| Compound | Theory | Remark | Unrelaxed work of separation [J/m²] |
|---|---|---|---|
| LaTi on amorphous SiO2 | ML-r²SCAN | a learned potential made the glass | 2.6 |
| amorphous Al2O3 with a crystalline RuVN2 overlayer, interfacial oxygen 2 nm⁻² | ML-r²SCAN | a learned potential made the glass | 2.3 |
| amorphous HfO2 with a W3Ta overlayer | ML-r²SCAN | a learned potential made the glass | 3.2 |
| amorphous Al2O3 with a largely disordered Mo3La overlayer, interfacial oxygen 4.5 nm⁻² | ML-r²SCAN | a learned potential made the glass | 2.8 |
| amorphous ZrO2 with a ScZr overlayer | ML-r²SCAN | a learned potential made the glass | 4.6 |
| amorphous Al2O3 with a largely disordered IrMg overlayer | ML-r²SCAN | a learned potential made the glass | 3.5 |
| amorphous HfO2 with a largely disordered NiTa overlayer | ML-r²SCAN | a learned potential made the glass | 3.5 |
| CrHf on amorphous HfO2 | ML-r²SCAN | a learned potential made the glass | 3.7 |
| amorphous HfSiO4 with a crystalline NbTaN2 overlayer, interfacial oxygen 4.5 nm⁻² | ML-r²SCAN | a learned potential made the glass | 3.1 |
| crystalline Nb3W on amorphous HfSiO4 | ML-r²SCAN | a learned potential made the glass | 2.2 |
| crystalline CdNb on amorphous ZrO2 with 7 O/nm² between them | ML-r²SCAN | a learned potential made the glass | 2.9 |
| amorphous ZrO2 with a LaTi overlayer, interfacial oxygen 4.5 nm⁻² | ML-r²SCAN | a learned potential made the glass | 4.0 |
| Cu3Ga on amorphous Al2O3 | ML-r²SCAN | a learned potential made the glass | 0.8 |
| largely disordered Zn3Ir on amorphous HfO2 | ML-r²SCAN | a learned potential made the glass | 1.6 |
| amorphous ZrO2 with an AuV overlayer, interfacial oxygen 4.5 nm⁻² | ML-r²SCAN | a learned potential made the glass | 3.0 |
| amorphous Al2O3 with an Au3Mn overlayer, interfacial oxygen 4.5 nm⁻² | ML-r²SCAN | a learned potential made the glass | 2.3 |